Estimates for ideal, clean interfaces

[ML-estimated r²SCAN+rVV10] rhombohedral B (10-11) covered by rhombohedral Sb (0001) (remark: this method failed a lab check: work of separation): interface separation energy = 1.86 J m⁻²
[ML-estimated r²SCAN+rVV10] Fm-3m Pt(111) on R-3m PtCoO2(01-12): interface separation energy = 2.37 J m⁻²
[ML-estimated r²SCAN+rVV10] orthorhombic Cu3Ge (100) covered by tetragonal Ti5Se4 (110): interface separation energy = 1.34 J m⁻²
[ML-estimated r²SCAN+rVV10] β-W (111) covered by tetragonal Sn (110): interface separation energy = 3.86 J m⁻²
[ML-estimated r²SCAN+rVV10] rhombohedral BaSnF6 (10-10) covered by ferroelectric orthorhombic ZrO2 (100): interface separation energy = 1.42 J m⁻²
[ML-estimated r²SCAN+rVV10] tetragonal InGaP2 (112) [zincblende (110)] covered by orthorhombic InI (010): interface separation energy = 0.41 J m⁻²
[ML-estimated r²SCAN+rVV10] NaTl-type LiGa (100) covered by cubic Ir (111): interface separation energy = 3.37 J m⁻²
[ML-estimated r²SCAN+rVV10] trigonal Ge2Sb2Te5 (0001) covered by trigonal MgI2 (0001): interface separation energy = 0.23 J m⁻²
[ML-estimated r²SCAN+rVV10] fluorite CaF2 (110) covered by cubic BaSnO3 (100): interface separation energy = 0.99 J m⁻²
[ML-estimated r²SCAN+rVV10] P42/mnm RuO2(100) on P213 CoSi(100): interface separation energy = 2.49 J m⁻²
[ML-estimated r²SCAN+rVV10] cubic BeS (111)B covered by hcp Lu (0001) (remark: this method failed a lab check: work of separation): interface separation energy = 2 J m⁻²
[ML-estimated r²SCAN+rVV10] C49 ZrSi2 (010) covered by tetragonal Nb5Si3 (100): interface separation energy = 4.37 J m⁻²